a-(Al$_2$O$_3$)$_{0.32}$(SiO$_2$)$_{0.639}$(La$_2$O$_3$)$_{0.041}$ / ML-r2SCAN (remark: a learned potential made the glass) / predicted band gap including tail states: 4.29 eV
K$_3$CdSr$_2$Br$_9$ (No. 25) / ML-r2SCAN+rVV10 / conduction-band effective mass: 0.51 m0
a-Si$_{14}$C$_{71}$H$_{15}$ (at.%, 2.944 g/cm3) / ML-r2SCAN+rVV10 (remark: a learned potential made the glass) / Young's modulus (Y): 401 GPa
SrPtP(100) slab (No. 198) / ML-RPBE / energy of hydrogen adsorption with the revised Perdew–Burke–Ernzerhof (RPBE) functional: -0.21 eV